La2O2(SO4) in C2/c; ML-DD-r²SCANH with spin-orbit coupling; smallest vertical gap relative to the band gap E_g, both from DD-r2SCANH 0.067 eV
ordered Mg0.75Cd0.25O in Cmmm; ML-DD-r²SCANH with spin-orbit coupling; smallest vertical gap relative to the band gap E_g, both from DD-r2SCANH 0.256 eV
YIn2Cl3 in P63/m; ML-DD-r²SCANH with spin-orbit coupling; smallest vertical gap relative to the band gap E_g, both from DD-r2SCANH 0.206 eV
Mg4Be5Ga6Se12S6 in P21/m; ML-DD-r²SCANH with spin-orbit coupling; smallest vertical gap relative to the band gap E_g, both from DD-r2SCANH 0.002 eV
SrCa2Hf3N6 in I41/amd; ML-DD-r²SCANH with spin-orbit coupling; smallest vertical gap relative to the band gap E_g, both from DD-r2SCANH 0.035 eV
Ag2CaSiO4 in Pc; ML-DD-r²SCANH with spin-orbit coupling; smallest vertical gap relative to the band gap E_g, both from DD-r2SCANH 0.265 eV
Al3In3Te4As2P6 in P31m; ML-DD-r²SCANH with spin-orbit coupling; smallest vertical gap relative to the band gap E_g, both from DD-r2SCANH 0.178 eV
In5As3Se3 in Pmm2; ML-DD-r²SCANH with spin-orbit coupling; smallest vertical gap relative to the band gap E_g, both from DD-r2SCANH 0.000 eV
Ag2HgGeTe3Se in Cm; ML-DD-r²SCANH with spin-orbit coupling; smallest vertical gap relative to the band gap E_g, both from DD-r2SCANH 0.014 eV
La9Mg3MnGa3S22 in Cm; ML-DD-r²SCANH with spin-orbit coupling; smallest vertical gap relative to the band gap E_g, both from DD-r2SCANH 0.033 eV
NaDyMo2O8 in P31m; ML-DD-r²SCANH (remark: 4f levels left out); smallest vertical gap relative to the band gap E_g, both from DD-r2SCANH 0.036 eV
BeZrO3 in P63/mmc; ML-DD-r²SCANH with spin-orbit coupling; smallest vertical gap relative to the band gap E_g, both from DD-r2SCANH 0.068 eV
Sr3TeO6 in Fdd2; ML-DD-r²SCANH with spin-orbit coupling; smallest vertical gap relative to the band gap E_g, both from DD-r2SCANH 0.101 eV
Al2Sn3S7 in P21/m; ML-DD-r²SCANH with spin-orbit coupling; smallest vertical gap relative to the band gap E_g, both from DD-r2SCANH 0.105 eV
MgZn2Te3 in Cc; ML-DD-r²SCANH with spin-orbit coupling; smallest vertical gap relative to the band gap E_g, both from DD-r2SCANH 0.000 eV
CuSn3Bi2As2Se5 in C2/m; ML-DD-r²SCANH with spin-orbit coupling; smallest vertical gap relative to the band gap E_g, both from DD-r2SCANH 0.146 eV
SiGaAl4S8 in P-42m; ML-DD-r²SCANH with spin-orbit coupling; smallest vertical gap relative to the band gap E_g, both from DD-r2SCANH 0.109 eV
Te2SeS9F18 in P-3; ML-DD-r²SCANH with spin-orbit coupling; smallest vertical gap relative to the band gap E_g, both from DD-r2SCANH 0.013 eV
K3In4GaAs12N2 in C2/c; ML-DD-r²SCANH with spin-orbit coupling; smallest vertical gap relative to the band gap E_g, both from DD-r2SCANH 0.027 eV
MgBaSn2P4 in I-4; ML-DD-r²SCANH with spin-orbit coupling; smallest vertical gap relative to the band gap E_g, both from DD-r2SCANH 0.005 eV
CsTc(CN)3 in P4bm; ML-DD-r²SCANH with spin-orbit coupling; smallest vertical gap relative to the band gap E_g, both from DD-r2SCANH 0.034 eV
Ba3LaScS6 in C2; ML-DD-r²SCANH with spin-orbit coupling; smallest vertical gap relative to the band gap E_g, both from DD-r2SCANH 0.100 eV
NiPtS2Cl2 in P2/m; ML-DD-r²SCANH with spin-orbit coupling; smallest vertical gap relative to the band gap E_g, both from DD-r2SCANH 0.125 eV
ordered Mg0.4Zn0.4Cd0.2Se0.25S0.75 in R3c; ML-DD-r²SCANH with spin-orbit coupling; smallest vertical gap relative to the band gap E_g, both from DD-r2SCANH 0.000 eV